Machine-learning estimates, not calculations

Calculations on BiVO4(11-1) (C2/c) with an Ir2P(110) (Fm-3m) overlayer with ML-r2SCAN+rVV10 (remark: this method failed a lab check: work of separation) yield an interface separation energy of 0.86 J/m².

Calculations on V(110)/MgSiN2(100) with ML-r2SCAN+rVV10 (remark: this method failed its lab check) yield a work of interfacial separation per unit area of 2.97 J/m².

Calculations on LaNbO4(22-1) (C2/c) with a BaAgP(0001) (P63/mmc) overlayer with ML-r2SCAN+rVV10 yield an interface separation energy of 0.64 J/m².

Calculations on I4/mmm SrGa4(103) on Fm-3m KCl(100) with ML-r2SCAN+rVV10 (remark: this method failed a lab check: work of separation) yield an interface separation energy of 0.36 J/m².

Calculations on TaN(100) (Fm-3m) with a LaTe(100) (Fm-3m) overlayer with ML-r2SCAN+rVV10 yield an interface separation energy of 1.24 J/m².

With ML-r2SCAN+rVV10, we obtain for Pnma Nb2C(100) on P6/mmm YSi2(10-11) an interface separation energy of 2.81 J/m².

With ML-r2SCAN+rVV10, we obtain for Pnma SrHfO3(010) on Cmc21 Sr2Nb2O7(010) an interface separation energy of 1.25 J/m².

With ML-r2SCAN+rVV10, we obtain for CoAl(110) on B-ended HfB2(0001) (aluminium diboride structure) (remark: this method has passed no lab check, and failed one on pairs that react) a work of interfacial separation per unit area of 4.53 J/m².

Calculations on BaZrO3(110) (Pm-3m) with a Ge3N4(10-10) (P31c) overlayer with ML-r2SCAN+rVV10 yield an interface separation energy of 1.95 J/m².

With ML-r2SCAN+rVV10, we obtain for Gd3NbO7(010) (Cmcm) with a TaAs(001) (I41md) overlayer (remark: this method failed a lab check: work of separation) an interface separation energy of 1.43 J/m².

With ML-r2SCAN+rVV10, we obtain for ErAs(100) (Fm-3m) with a ThNi2(0001) (P6/mmm) overlayer an interface separation energy of 2.44 J/m².

Calculations on Nb4N5(100) (I4/m) with a TiSb2(101) (I4/mcm) overlayer with ML-r2SCAN+rVV10 yield an interface separation energy of 1.86 J/m².

Calculations on Hf3Ge2(110) (P4/mbm) with a V6Si5(010) (Ibam) overlayer with ML-r2SCAN+rVV10 yield an interface separation energy of 4.07 J/m².

Calculations on I41/amd Sn(101) on Fm-3m RaF2(111) with ML-r2SCAN+rVV10 (remark: this method failed a lab check: work of separation) yield an interface separation energy of 0.66 J/m².

With ML-r2SCAN+rVV10, we obtain for Cr2AlC(10-10) (P63/mmc) with a MoP(0001) (P-6m2) overlayer an interface separation energy of 3.17 J/m².

With ML-r2SCAN+rVV10, we obtain for I4/m Ta4N5(001) on Pm-3m LaSn3(100) an interface separation energy of 2.12 J/m².

With ML-r2SCAN+rVV10, we obtain for Ce(001)/polar orthorhombic hafnia-type HfO2(110) (remark: this method failed a lab check: a work of adhesion's change between two substrates) a work of interfacial separation per unit area of 1.97 J/m².

Calculations on Rh2O3(010) (Pbcn) with a ScS(100) (Fm-3m) overlayer with ML-r2SCAN+rVV10 (remark: this method failed a lab check: work of separation) yield an interface separation energy of 3.38 J/m².

Calculations on TiTc(110) (Pm-3m) with an Al(100) (Fm-3m) overlayer with ML-r2SCAN+rVV10 yield an interface separation energy of 4.06 J/m².

Calculations on Im-3m Mo(110) on P6/mmm ThNi2(10-11) with ML-r2SCAN+rVV10 yield an interface separation energy of 3.95 J/m².

With ML-r2SCAN+rVV10, we obtain for TeO2(100) (P41212) with a CaAg(010) (Cmcm) overlayer (remark: this method failed a lab check: work of separation) an interface separation energy of 2.71 J/m².

With ML-r2SCAN+rVV10, we obtain for Pm-3n W(100) on P4/mmm MnIr(112) an interface separation energy of 5.1 J/m².

Calculations on Cu2SnTe3(010) (Imm2) with a Co(10-11) (P63/mmc) overlayer with ML-r2SCAN+rVV10 yield an interface separation energy of 1.78 J/m².

Calculations on RuS2(100) (Pa-3) with a PtGe(001) (Pnma) overlayer with ML-r2SCAN+rVV10 (remark: this method failed a lab check: work of separation) yield an interface separation energy of 1.62 J/m².

Calculations on Mg3NF3(100) (Pm-3m) with a KBr(100) (Fm-3m) overlayer with ML-r2SCAN+rVV10 yield an interface separation energy of 0.35 J/m².

Calculations on Im-3m Na(100) on R-3m Bi2Se3(0001) with ML-r2SCAN+rVV10 (remark: this method failed a lab check: work of separation) yield an interface separation energy of 0.79 J/m².

Calculations on Ru(0001)/baddeleyite-type ZrO2(001) with ML-r2SCAN+rVV10 (remark: this method failed a lab check: a work of adhesion's change between two substrates) yield a work of interfacial separation per unit area of 1.69 J/m².

Calculations on Te2O5(001) (P21) with an In(001) (I4/mmm) overlayer with ML-r2SCAN+rVV10 (remark: this method failed a lab check: work of separation) yield an interface separation energy of 0.84 J/m².

Calculations on TiRu(110) (Pm-3m) with a La(110) (Fm-3m) overlayer with ML-r2SCAN+rVV10 yield an interface separation energy of 2.86 J/m².

Calculations on ZnTe(110) (F-43m) with an Ag2F(10-10) (P-3m1) overlayer with ML-r2SCAN+rVV10 (remark: this method failed a lab check: work of separation) yield an interface separation energy of 0.77 J/m².

Calculations on Nb(100) (Im-3m) with a ScRh3(110) (Pm-3m) overlayer with ML-r2SCAN+rVV10 yield an interface separation energy of 5.2 J/m².

With ML-r2SCAN+rVV10, we obtain for Ca2Ge(001) (Pnma) with a HfO2(100) (Pca21) overlayer an interface separation energy of 1.28 J/m².